Surrogate-model predictions

Q: What does surrogate r²SCAN+rVV10 give for Fm-3m CeO2(110) on Pna21 ZnGeN2(010)?
A: The interfacial work of separation is 1.45 J m-2.

Task: estimate the surrogate r²SCAN+rVV10 result for HgF2(111) [Fm-3m] with a TlInTe2(110) [I4/mcm] overlayer.
Answer: interfacial work of separation 1.32 J m-2